Output of a DFT surrogate for possibly hypothetical materials (not simulated directly)

We ran ML-r2SCAN + spin-orbit coupling on NaCdAuTe2 (P42/mnm) and found that its r2SCAN E_g w/ SOC is 1.43 eV.

We ran ML-r2SCAN on TbTi2Ga4 (I4/mmm) and found that its average interband dielectric loss factor ε″ over the 800–2500 nm band is 29.5.